Formula  Space group  Case  Theory  Close anti-site pair energy [eV]
FrRb3O  Pm-3m  Fr and O on each other's sites, charge: 0  ML-DFT-r2SCAN  3.65
BiNb6S8  #147  niobium–sulfur anti-site defect pair, charge: 0  ML-DFT-r2SCAN  6.15